Estimated by a model fitted to DFT

| Compound | Symmetry | Case | Functional | Result |
|---|---|---|---|---|
| 3C-SiC | - | substitutional O on the C sublattice diffusing with a C vacancy carrying total charge 0 | ML-predicted r2SCAN | energy barrier for diffusion (excluding formation) 4.02 eV |
| o-HfO2 | Pca21 | nearest-neighbour pair of a vacancy on the O sublattice and the Be_Hf substitutional defect | estimated HSE06 | charge-conserving binding energy for Be_Hf(-2) + v_O(-2) → Be_Hf–v_O(-4) -0.27 eV |